Machine-learning estimates, not calculations

When a film of Ag (001) on S-terminated Ti2SC (0001) is calculated with ML-r²SCAN+rVV10 (remark: this method has passed no lab check, and failed one on pairs that react), the work of interfacial separation per unit area is 1.6 J/m^2.
We ran ML-r²SCAN+rVV10 on tetragonal PrOBr (001) on tetragonal BaTiO3 (110) and found that its interface separation energy is 0.6 J/m^2.
We ran ML-r²SCAN+rVV10 on tetragonal Ta2Se (001) on orthorhombic Si2CN4 (100) (remark: this method failed a lab check: work of separation) and found that its interface separation energy is 0.5 J/m^2.
When Fm-3m YH2(110) on Fm-3m Au(100) is calculated with ML-r²SCAN+rVV10, the interface separation energy is 2.2 J/m^2.
We ran ML-r²SCAN+rVV10 on tetragonal W2B (101) on hexagonal WS2 (0001) (remark: this method failed a lab check: work of separation) and found that its interface separation energy is 1.3 J/m^2.
We ran ML-r²SCAN+rVV10 on cubic SrTl (111) on hexagonal BN (0001) (remark: this method failed a lab check: work of separation) and found that its interface separation energy is 0.4 J/m^2.
We ran ML-r²SCAN+rVV10 on P63/mmc Ti(10-10) on Pmmn Ag3Sn(021) and found that its interface separation energy is 3.3 J/m^2.
We ran ML-r²SCAN+rVV10 on a film of Cd (0001) on MoSi-terminated Mo3Si (001) (remark: this method has passed no lab check, and failed one on pairs that react) and found that its work of interfacial separation per unit area is 1.8 J/m^2.
When orthorhombic MoP2 (010) on cubic Mo3Ga (100) is calculated with ML-r²SCAN+rVV10, the interface separation energy is 3.5 J/m^2.
When tetragonal GeO2 (110) on cubic SnF3 (110) is calculated with ML-r²SCAN+rVV10, the interface separation energy is 0.9 J/m^2.
We ran ML-r²SCAN+rVV10 on antiperovskite Ti3InN (100) on monoclinic As2Se3 (010) (remark: this method failed a lab check: work of separation) and found that its interface separation energy is 2.5 J/m^2.
When Pm-3m TmAu(110) on Fm-3m AgBr(111) is calculated with ML-r²SCAN+rVV10 (remark: this method failed a lab check: work of separation), the interface separation energy is 1.8 J/m^2.